Output of a DFT surrogate for materials that may not exist.

ML-HSE06 hybrid DFT run on AgGaS2 in I-42d, (110) surface, from the bulk band edges finished: ionization potential = 6.52 eV